Surrogate-model predictions

[ML-HSE06] rhombohedral LaAlO3 (R-3c), Li on La's site next to Sr on La's site (remark: shallow levels aren't counted): transition level above valence band (+2/+1) = 0.04 eV
[ML-estimated HSE06] β-Si3N4, Va_N-Cr_i: binding energy (positive if they attract) (between neutral defects) = 4.16 eV
[ML-HSE06] monoclinic HfO2, Fe_Hf-N_O (remark: shallow levels aren't counted): transition level above valence band (+1/-1) = 2.25 eV
[ML-HSE06] 2H-WS2 (P63/mmc), Al on W's site next to As on W's site: binding energy (positive if they attract) (Fermi level at mid-gap) = -0.4 eV
[surrogate HSE06] wurtzite AlN (P63mc), K on Al's site next to S on N's site: binding energy (positive if they attract) (K_Al(-1) + S_N(+1) → K_Al–S_N(0)) = 1.03 eV
[ML-HSE06] β-Ga2O3 (C2/m, No. 12), N_O-O_i (remark: shallow levels aren't counted): transition level above valence band (+4/+3) = 0.55 eV
[surrogate HSE06] sapphire (Al2O3), Zn_Al-O_i (remark: shallow levels aren't counted): transition level below conduction band (0/-1) = 6.18 eV
[ML-estimated r2SCAN] diamond-cubic C, diffusion of interstitial Te, q = +2: migration barrier = 5.99 eV
[ML-estimated HSE06] 2H-WSe2, Zn_W-Cu_i (remark: shallow levels aren't counted): transition level above valence band (-2/-3) = 1.42 eV
[ML-estimated r2SCAN] tetragonal ZrO2, Va_Zr-mediated Sc_Zr diffusion, q = -5: migration barrier = 2.82 eV
[ML-HSE06] zinc-blende GaP, Y_Ga-Zn_Ga: binding energy (positive if they attract) (Fermi level at the conduction band's bottom) = 0.04 eV
[estimated HSE06] cubic ZnSe, P_Se-C_i: binding energy (positive if they attract) (Fermi level at the valence band's top) = 1.72 eV
[ML-predicted HSE06] c-BN, F_N-Re_B (remark: shallow levels aren't counted): transition level above valence band (+4/+3) = 1.12 eV
[ML-predicted HSE06] diamond cubic Si (Fd-3m, No. 227), Na_i-Ni_i: binding energy (positive if they attract) (Fermi level at the valence band's top) = 0.06 eV
[ML-estimated HSE06] wurtzite GaN (P63mc), vacancy of Ga next to interstitial O: binding energy (positive if they attract) (v_Ga(-1) + O_i(0) → v_Ga–O_i(-1)) = 2.2 eV
[ML-estimated HSE06] zinc-blende ZnS (F-43m, No. 216), Zn-site B neighboring Zn-site Si: binding energy (positive if they attract) (B_Zn(-1) + Si_Zn(0) → B_Zn–Si_Zn(-1)) = 0.47 eV
[ML-HSE06] Y2O3 (Ia-3), I migration by the interstitial mechanism, bixbyite, charge +1: migration barrier = 1.52 eV
[ML-HSE06] diamond-cubic Ge (Fd-3m), interstitial H next to interstitial Li: binding energy (positive if they attract) (between neutral defects) = 1.44 eV
[ML-estimated HSE06] wurtzite ZnO (P6_3mc, No. 186), Sr_Zn-H_i: binding energy (positive if they attract) (Sr_Zn(0) + H_i(+1) → Sr_Zn–H_i(+1)) = 0.23 eV
[estimated HSE06] ZnGaInO4 (P2/m, No. 10), Ag_Zn-P_O, ordered arrangement of the alloy atoms: binding energy (positive if they attract) (Ag_Zn(-1) + P_O(0) → Ag_Zn–P_O(-1)) = 0.36 eV
[ML-estimated HSE06] rutile GeO2, P_O-S_O: binding energy (positive if they attract) (P_O(0) + S_O(0) → P_O–S_O(0)) = 0.41 eV
[ML-estimated HSE06] 4H-SiC, Ge_Si-Zr_C (remark: shallow levels aren't counted): transition level above valence band (+3/+2) = 0.05 eV
[estimated HSE06] low quartz (SiO2), Be_Si-C_O: binding energy (positive if they attract) (Be_Si(-2) + C_O(-2) → Be_Si–C_O(-4)) = -3.37 eV
[ML-estimated r2SCAN] rhombohedral YOF, diffusion of interstitial Sn, q = +4: migration barrier = 2.66 eV